BiFeGa2O6 in No. 146; ML-r²SCAN+U; valence-band hole effective mass within the ab plane: 2.81 m_e
Ni6GeP in Pm-3; ML-r2SCAN; root-mean-square Fermi velocity: 2.58 ×10⁵ m/s
Rh2TiSn in Pmma; ML-r2SCAN; universal elastic anisotropy index: 1.20
MnNi15Ge4 in No. 123; ML-r2SCAN; transverse wave speed cT: 3.25 km/s
La3Pd8Au in No. 160; ML-r2SCAN; ρ: 10.6 g/cm3
Ba5Gd6Lu4Sc10O35 in No. 9; ML-r2SCAN; non-SOC r2SCAN band gap: 3.92 eV
InCu6Bi in No. 79; ML-r2SCAN; energy of cohesion: 3.36 eV atom⁻¹
Ge2AlPt in No. 166; ML-r2SCAN; solar-weighted absorptance of an optically thick sample: 42.0 %